Estimates, from a fitted model

For each compound: ML-estimated formation enthalpy [eV/atom]; ML-estimated highest optical mode frequency [wavenumbers]
Cd21Si40 = 0.10 380
GeI8Sn2 = -0.40 178
PdY2 = -0.66 162
C7N8 = 0.36 1668
F8H12O8Sr3Y2 = -2.47 2614
Cl9La7S6 = -2.69 292
Mo3O23Pb6Zn5 = -1.59 850
CuGe2 (space group P63/mmc) = 0.02 244
H4Si = 0.03 2453
HoAlSb2 = -0.70 270
ErO9Ta3 = -3.30 929
TlH2 = 0.24 1532
CaGa4S7 = -1.20 420
InSn3 = -0.06 121
N4Na4 (space group Pmna) = -0.09 1306
I2Y = -1.46 190